Estimated by a model fitted to DFT

## monoclinic Ga$_{2}$O$_{3}$, substitutional nickel on the gallium site adjacent to the oxygen self-interstitial
ML-predicted HSE06 results
binding energy (positive if they attract) (Ni_Ga(+1) + O_i(+1) → Ni_Ga–O_i(+2)): 0.15 eV

## ZnGaInO$_{4}$ (space group #10), substitutional aluminum on the indium site adjacent to substitutional scandium on the gallium site, ordered mixed crystal
ML-predicted HSE06 results
binding energy (positive if they attract) (Fermi level at mid-gap): 0.09 eV

## bulk 2H-WSe$_{2}$, diffusion of interstitial tantalum, 1+ charge state
ML-predicted r2SCAN results
migration barrier: 1.57 eV

## HfO2 (space group Pca21), Si on O's site next to interstitial Na
surrogate HSE06 results
binding energy (positive if they attract) (Si_O(+2) + Na_i(+1) → Si_O–Na_i(+3)): 0.07 eV